Estimates, from a fitted model

# ML-estimated thermal conductivity [W/(m K)]; ML-estimated formation enthalpy [eV atom⁻¹]
Mg2VH7PbS9, 1.1 -0.62
Eu2CuS4, 1.7 -1.6
KInAs3Li5O12, 2.2 -2.0
MnTi2O5, 3.7 -3.0
Sc0.25Yb1.75Si2O7, 4.1 -3.5
PdPb2O4, 2.5 -1.0
P-43m NbTe3.31Au3Se0.69, 0.9 -0.25
VH6NO4, 1.6 -1.2
CuCr0.28Sn1.72S4, 1.1 -0.52
Er2Yb2Nd2Pb6O21, 1.5 -2.3